Values estimated by a neural network for materials that may not exist

a-Si₀.₁₇As₀.₃₄Te₀.₄₉
functional: ML-r2SCAN+rVV10
remark: a learned potential made the glass
formation energy: 0.07 eV/atom

a-B-N-H (30 at.% N and 14 at.% H, balance B, 2.975 g/cc)
functional: ML-r2SCAN+rVV10
remark: a learned potential made the glass
formation energy: -0.39 eV/atom

amorphous Fe₀.₆₂Zr₀.₁₃Al₀.₁B₀.₁₅ alloy
functional: ML-DFT (r2SCAN)
remark: a learned potential made the glass
formation energy: -0.04 eV/atom

amorphous Sb16Se55S29
functional: ML-r2SCAN+rVV10
remark: a learned potential made the glass
formation energy: 0.02 eV/atom

a-B-H-C-N (29 at.% H, 14 at.% C and 12 at.% N, balance B, 1.851 g/cc)
functional: ML-r2SCAN+rVV10
remark: a learned potential made the glass
formation energy: -0.14 eV/atom

amorphous Si46Sr27Zr20Al7 oxynitride with 11% N
functional: ML-r2SCAN+rVV10
remark: a learned potential made the glass
formation energy: -3.03 eV/atom

a-In₀.₃₈Al₀.₃₆Ga₀.₂₆O₁.₅
functional: ML-r2SCAN+rVV10
remark: a learned potential made the glass
formation energy: -2.34 eV/atom

a-Ga₀.₃₃In₀.₂₁Te₀.₄₆
functional: ML-r2SCAN+rVV10
remark: a learned potential made the glass
formation energy: -0.26 eV/atom

a-InHfNbOxNy (In:Hf:Nb = 41:34:25, O:N = 50:50)
functional: ML-r2SCAN+rVV10
remark: a learned potential made the glass
formation energy: -1.92 eV/atom

amorphous Ir₀.₄₈W₀.₄₂Ta₀.₁ alloy
functional: ML-DFT (r2SCAN)
remark: a learned potential made the glass
formation energy: -0.04 eV/atom

amorphous Ta80Si12Pb8 oxide
functional: ML-r2SCAN+rVV10
remark: a learned potential made the glass
formation energy: -2.94 eV/atom

a-Ge₀.₁₁Te₀.₂₉S₀.₆
functional: ML-r2SCAN+rVV10
remark: a learned potential made the glass
formation energy: 0.00 eV/atom